Estimates, from a fitted model

For each compound: ML-estimated band gap E_g [eV]; ML-estimated ΔH_f [eV/atom]; ML-estimated volume per atom [Å³]; ML-estimated thermal conductivity [W/m·K]
KBi2As2HO9 | 3.29, -1.51, 14.23, 1.18
Bi0.04Te0.06Pb0.9702V0.0098Se0.98 | 0.23, -0.47, 28.9, 1.08
TaHg3(TeCl3)2 | 2.52, -0.88, 28.6, 0.380
NaCd4P2.9Sb0.1 | 1.02, -0.28, 22.8, 1.85
LaMnTeO6 (P-31c) | 2.05, -2.29, 13.34, 3.66
Cl3O0.94S0.06As | 3.36, -0.82, 24.9, 0.97
GeP2 | 1.47, -0.11, 18.50, 13.1
In0.2Ga0.8NO0.05 (P63mc) | 2.63, -0.62, 12.12, 22.8